Surrogate-model predictions

We ran ML-estimated r2SCAN+rVV10 on a film of cubic Si(100) on orthorhombic BaZnF4(110) and found that its interfacial work of separation is 1.25 J m⁻².
When P63/mmc Pm(0001) on Fm-3m LaMg3(100) is calculated with ML-estimated r2SCAN+rVV10, the interfacial work of separation is 1.84 J m⁻².
We ran ML-estimated r2SCAN+rVV10 on Im-3m Nb(100) on Ia-3 AgSbF6(100) (remark: this method failed a lab check: work of separation) and found that its interfacial work of separation is 4.69 J m⁻².
When a film of fcc Co(111) on orthorhombic Ag3PS4(010) is calculated with ML-estimated r2SCAN+rVV10 (remark: this method failed a lab check: work of separation), the interfacial work of separation is 1.74 J m⁻².
When a film of cubic TbHg(100) on β′-NbRu(110) is calculated with ML-estimated r2SCAN+rVV10, the interfacial work of separation is 3.46 J m⁻².
We ran ML-estimated r2SCAN+rVV10 on P-6m2 WC(10-10) on F-43m CdS(111)B (remark: this method failed a lab check: work of separation) and found that its interfacial work of separation is 0.8 J m⁻².
We ran ML-estimated r2SCAN+rVV10 on Fm-3m CoSi2(111) on P63/mmc Co(0001) and found that its interfacial work of separation is 3.96 J m⁻².
When a film of tetragonal CuAu(001) on bcc Cr(110) is calculated with ML-estimated r2SCAN+rVV10, the interfacial work of separation is 3.84 J m⁻².
When a film of orthorhombic Pt2Ge3(001) on cubic RbCl(100) is calculated with ML-estimated r2SCAN+rVV10 (remark: this method failed a lab check: work of separation), the interfacial work of separation is 0.28 J m⁻².
We ran ML-estimated r2SCAN+rVV10 on a film of fcc Ac(100) on rhombohedral Th3N4(0001) (remark: this method failed a lab check: work of separation) and found that its interfacial work of separation is 1.62 J m⁻².
When a film of hexagonal V2AlC(0001) on TiSi2(010) (Fddd) is calculated with ML-estimated r2SCAN+rVV10, the interfacial work of separation is 4.56 J m⁻².
When a film of hexagonal Dy(0001) on orthorhombic AlInN2(010) [wurtzite (10-10)] is calculated with ML-estimated r2SCAN+rVV10 (remark: this method failed a lab check: work of separation), the interfacial work of separation is 3.23 J m⁻².
We ran ML-estimated r2SCAN+rVV10 on a film of cubic LaH2(111) on tetragonal Zr2Ni(110) and found that its interfacial work of separation is 1.97 J m⁻².
When a film of bcc Na(110) on tetragonal Hf2Si(101) is calculated with ML-estimated r2SCAN+rVV10, the interfacial work of separation is 1.07 J m⁻².
We ran ML-estimated r2SCAN+rVV10 on P6/mmm YCu5(10-10) on R-3c ZnCO3(10-14) (remark: this method failed a lab check: work of separation) and found that its interfacial work of separation is 1.39 J m⁻².
When a film of hexagonal Ti(0001) on SiC(110) (F-43m) is calculated with ML-estimated r2SCAN+rVV10 (remark: this method failed a lab check: work of separation), the interfacial work of separation is 5.04 J m⁻².
When a film of orthorhombic BaTiO3(010) on cubic RbMnF3(100) is calculated with ML-estimated r2SCAN+rVV10, the interfacial work of separation is 1.17 J m⁻².
When P42/mnm TaO2(100) on I-42d CuGaSe2(103) is calculated with ML-estimated r2SCAN+rVV10 (remark: this method failed a lab check: work of separation), the interfacial work of separation is 0.82 J m⁻².
We ran ML-estimated r2SCAN+rVV10 on a film of fcc Al(111) on hexagonal YGa2(10-11) and found that its interfacial work of separation is 1.77 J m⁻².
We ran ML-estimated r2SCAN+rVV10 on a film of cubic Co2MnSi(110) on L10 MnPt(110) and found that its interfacial work of separation is 3.82 J m⁻².
When a film of rhombohedral CsICl2(10-11) on cubic ZrO2(110) is calculated with ML-estimated r2SCAN+rVV10, the interfacial work of separation is 0.92 J m⁻².
When a film of cubic TbHg(111) on monoclinic Ta2Te3(20-1) is calculated with ML-estimated r2SCAN+rVV10, the interfacial work of separation is 1.55 J m⁻².
We ran ML-estimated r2SCAN+rVV10 on a film of D022 NbGa3(001) on cubic YN(100) (remark: this method failed a lab check: work of separation) and found that its interfacial work of separation is 1.31 J m⁻².
When a film of tetragonal YSi2(001) on cubic CoAl(110) is calculated with ML-estimated r2SCAN+rVV10, the interfacial work of separation is 3.28 J m⁻².
When a film of cubic YPd3(111) on bcc Na(100) is calculated with ML-estimated r2SCAN+rVV10, the interfacial work of separation is 1.34 J m⁻².
We ran ML-estimated r2SCAN+rVV10 on a film of tetragonal Hf2Ge(112) on B2 ErMg(110) and found that its interfacial work of separation is 2.72 J m⁻².
We ran ML-estimated r2SCAN+rVV10 on a film of cubic KZnF3(100) on hexagonal WSe2(0001) and found that its interfacial work of separation is 0.38 J m⁻².
When Fddd TiGe2(001) on P63/mmc Hf(0001) is calculated with ML-estimated r2SCAN+rVV10, the interfacial work of separation is 3.8 J m⁻².
When a film of tetragonal WB(112) on tetragonal TaMoN(001) is calculated with ML-estimated r2SCAN+rVV10, the interfacial work of separation is 2.52 J m⁻².
We ran ML-estimated r2SCAN+rVV10 on a film of hexagonal CuS(0001) on hexagonal Na3As(10-10) (remark: this method failed a lab check: work of separation) and found that its interfacial work of separation is 0.86 J m⁻².
We ran ML-estimated r2SCAN+rVV10 on a film of cubic LiZn(111) on orthorhombic Cd2GeAs4(100) (remark: this method failed a lab check: work of separation) and found that its interfacial work of separation is 1.22 J m⁻².
When Fm-3m Ag(110) on Pnma Sr3GeO(100) is calculated with ML-estimated r2SCAN+rVV10 (remark: this method failed a lab check: work of separation), the interfacial work of separation is 1.46 J m⁻².